All results below come from a machine-learned surrogate that estimates what the named method would give; none is a calculation or measurement. Some random noise has been added.

For TiN (001) on Al-terminated 211 MAX-type Ti₂AlC (0001) with B at a dose of 6.2e14 cm^-2 where the two meet (remark: not checked against measurements), the work of separation at the estimated r²SCAN level of theory is 1.3 J m-2.
Estimated work of separation for Ga (010) bonded to CrB-type TaB (111) with 1.2e15 atoms/cm² of F in between (remark: not checked against measurements) (estimated r²SCAN): 1.3 J m-2.
In the estimated r²SCAN description of the Ag (001)-on-TaN (101̄0) (tungsten carbide type) interface carrying Cl at an areal density of 10.8 nm^-2 (remark: not checked against measurements), the interfacial work of separation (both surfaces relaxed, impurity retained by the one that binds it more strongly) is 0.6 J m-2.
The entry for Rh (111) on Si-terminated X1 oxyorthosilicate-type La₂SiO₅ (010) with B impurities at 1.1e15 cm⁻² trapped beneath the film (remark: this method failed a lab check: a work of adhesion's change between two substrates) records the estimated r2SCAN+rVV10 relaxed film-substrate work of separation as about 1.32 J m-2.
